Predictions of a model fitted to DFT (not calculations)

| Formula | Symmetry | Case | Method | Remark | (+/0) charge transition level above the VBM [eV] |
|---|---|---|---|---|---|
| PtS | P4$_{2}$/m, No. 84 | $\mathrm{As_{S}}$ center | ML-r2SCAN with HSE06 band edges | further charges may be stable | 0.38 |
| Na2PdO2 | Immm | Mg on Na's site | ML-hybrid DFT (HSE06) | further charges may be stable | 2.15 |
| HgAg$_{2}$SiS$_{4}$ | I-42m, No. 121 | $\mathrm{B_{Si}}$ center | ML-hybrid DFT (HSE06) | further charges may be stable | 0.17 |
| CaGeO$_{3}$ | P2$_{1}$2$_{1}$2$_{1}$, No. 19 | $\mathrm{N_{Ge}}$ center | ML-r2SCAN with HSE06 band edges | further charges may be stable | 2.62 |
| BaO2 | C2/c | Mn on O's site | ML-r2SCAN with HSE06 band edges | further charges may be stable | 2.10 |
| BaAg2Se4 | P21/m | Br on Se's site | ML-DD-RSH-CAM | further charges may be stable | 0.56 |
| ZnCu$_{2}$SiTe$_{3}$S | Cm, No. 8 | $\mathrm{Fe_{Si}}$ center | ML-hybrid DFT (HSE06) | further charges may be stable | 0.01 |
| Tm$_{3}$B$_{5}$O$_{12}$ | Pmna, No. 53 | $\mathrm{Zr_{Tm}}$ center | ML-r2SCAN with HSE06 band edges | further charges may be stable; 4f levels left out | 4.91 |
| BaZrO3 | R-3c | F on O's site | ML-r2SCAN with HSE06 band edges | further charges may be stable | 4.71 |
| MgSrSbF | P4/nmm, No. 129 | $\mathrm{W_{Sb}}$ center | ML-r2SCAN with HSE06 band edges | further charges may be stable | 0.36 |
| InSbO$_{4}$ | P2$_{1}$/c, No. 14 | $\mathrm{Sn_{In}}$ center | ML-r2SCAN with HSE06 band edges | further charges may be stable | 2.71 |
| SnS$_{2}$ | P6$_{3}$mc, No. 186 | $\mathrm{S_{Sn}}$ center | ML-hybrid DFT (HSE06) | further charges may be stable | 0.37 |
| RaTe | Fm-3m, No. 225 | $\mathrm{Cr_{Te}}$ center | ML-hybrid DFT (HSE06) | further charges may be stable | 1.07 |
| CdAsSe$_{3}$ | P2$_{1}$/c, No. 14 | $\mathrm{Br_{Se}}$ center | ML-r2SCAN+rVV10 with HSE06 band edges | further charges may be stable | 1.07 |
| SnCaSe$_{2}$ | P4/nmm, No. 129 | $\mathrm{Se_{Ca}}$ center | ML-r2SCAN+rVV10 with HSE06 band edges | further charges may be stable | 0.01 |
| Nb$_{4}$SnBa$_{6}$O$_{18}$ | R-3m, No. 166 | $\mathrm{Ti_{Nb}}$ center | ML-r2SCAN with HSE06 band edges | further charges may be stable | 0.80 |